Predictions of a model fitted to DFT for possibly hypothetical materials.

ML-r²SCAN predicts that Ta3Zn2MgC (C222) has an enthalpy of formation of -0.28 eV/atom.